# Output of a DFT surrogate for known or invented materials

[ML-r2SCAN] BaBe8P4 in I4/m: vibrational contribution to the free energy at 1000 K = -187 meV per atom
[ML-r2SCAN] K8Rb4Be3O9 in #1: vibrational contribution to the free energy at 1000 K = -340 meV per atom